1. Al3GaFe16Ni4 (space group C2/m, monoclinic): ML-r2SCAN plasma frequency ωp 4.55 eV
2. P6_3/mmc MoS2(0001)/F-43m InP(110) stack: ML-r2SCAN+rVV10 (remark: this method failed a lab check) work of interfacial separation 0.26 J m⁻²
3. amorphous C52Al40Ni8 oxynitride with 16% N: ML-r2SCAN+rVV10 (remark: a learned potential made the glass) tensile modulus 93 GPa
4. Ag2CuNO4 (space group P1, triclinic): ML-r2SCAN (remark: without LO-TO splitting) highest-frequency Γ mode without LO–TO splitting 1291 1/cm
5. Mg4Bi6Se13 (space group P2_1/m, monoclinic): ML-HSE06 predicted band-gap energy 1.25 eV
6. amorphous Al73Ge11Fe10Si6 oxide: ML-r2SCAN+rVV10 (remark: a learned potential made the glass) tensile modulus 139 GPa
7. Sr6MgZn (space group I4/mmm), (105) surface: ML-r2SCAN surface energy 0.44 J m⁻²
8. Nb3As(PO4)6 (space group R3, rhombohedral): ML-HSE06 electronic part of the relative permittivity (εel) 3.30
9. In0.1875Al0.5625Ga0.25As/AlAs0.8125P0.1875 on GaAs(001): ML-HSE06 with spin–orbit coupling (remark: this method failed a lab check) ΔEv (In0.1875Al0.5625Ga0.25As relative to AlAs0.8125P0.1875) 0.41 eV
10. amorphous N26Ti74 (ρ = 1.892 g/cm³): ML-r2SCAN+rVV10 (remark: a learned potential made the glass) tensile modulus 142 GPa
11. amorphous Ta0.56B0.35Al0.09O2.06: ML-r2SCAN+rVV10 (remark: a learned potential made the glass) tensile modulus 74 GPa
12. Al3Sc(111) on SiO2(111) (α-cristobalite structure): ML-r2SCAN+rVV10 (remark: this method failed a lab check) work of separation (WoS) 0.79 J m⁻²
13. CsLuPo2 (space group R-3m, rhombohedral): ML-HSE06 predicted band-gap energy 1.61 eV
14. P21/c Bi2O3(010) on P3121 AlAsO4(10-12), fit 2: ML-r2SCAN+rVV10 (remark: this method failed a lab check) work of interfacial separation 1.35 J m⁻²
15. Ge2O3 (space group R-3, rhombohedral), at 300 kelvin: ML-r2SCAN+rVV10 isotope-pure lattice thermal conductivity (LTC) 28.6 W/m-K
16. WB(112) (α-MoB structure) with a Ru(0001) overlayer: ML-r2SCAN+rVV10 (remark: this method failed a lab check) work of separation (WoS) 4.99 J m⁻²
17. Pt2CuGe (space group P21/m): ML-r2SCAN plasma frequency ωp 5.55 eV
18. BaAgTiPO6 (space group F-43m, cubic): ML-HSE06 (remark: without LO-TO splitting) highest-frequency Γ mode without LO–TO splitting 911 1/cm
19. amorphous Ge19S21Se5Te55: ML-r2SCAN+rVV10 (remark: a learned potential made the glass) volumetric mass density 4.76 g/cm^3
20. Cs2Pt3USe6 (space group Fmmm, orthorhombic): ML-r2SCAN+rVV10, quasi-harmonic to first order αV/3 at 300 K (r2SCAN) 14.1 ppm/°C
21. amorphous Si48Y45Ta7 oxynitride with 35% N: ML-HSE06 (remark: a learned potential made the glass) predicted band gap including tail states 4.10 eV
22. Nd2CoBiO6 (space group P2_1/c, monoclinic), migration of the Nd vacancy, ion charge: 3, path: the easiest: ML-r2SCAN+U on a learned potential's paths activation barrier for hopping 3.01 eV
23. GeSnO4(20-1) (space group Cm, monoclinic), from the bulk band edges: ML-HSE06 valence band maximum below the vacuum level 9.29 eV
24. GaAs0.25Sb0.75/GaAs0.5Sb0.5 on InP(110): ML-HSE06 with spin–orbit coupling (remark: this method failed a lab check) ΔEc (GaAs0.5Sb0.5 relative to GaAs0.25Sb0.75) -0.21 eV
25. Nd2Si3GeAu4 (space group P4/mmm, tetragonal): ML-r2SCAN K0 115 GPa
26. ZnV4N2S (space group P-6m2, hexagonal): ML-r2SCAN plasma frequency ωp 2.42 eV
27. FrLiZnO2 (space group I-4m2, tetragonal): ML-r2SCAN electron effective mass m* 0.31 m₀
28. SnO2 (space group P4_2/mnm, tetragonal), interstitial H atom: ML-HSE06 (remark: further charges may be stable) transition level ε(+1/0) measured from the VBM 2.84 eV
29. Fm-3m CoSi2(110) on P4/nmm NdOCl(001): ML-r2SCAN+rVV10 (remark: this method failed a lab check) work of interfacial separation 0.29 J m⁻²
30. La3AsS3 (space group P2_13, cubic): ML-HSE06 predicted band-gap energy 1.79 eV
31. Sc2Si2O7 (space group P2_1/c, monoclinic): ML-r2SCAN, quasi-harmonic to first order αV/3 at 300 K (r2SCAN) 2.8 ppm/°C
32. junction between InxAl1−xAs (x = 0.875) and In0.25Ga0.75As0.25Sb0.75 on AlP(110): ML-HSE06 with spin–orbit coupling (remark: this method failed a lab check) ΔEv (In0.875Al0.125As relative to In0.25Ga0.75As0.25Sb0.75) -0.76 eV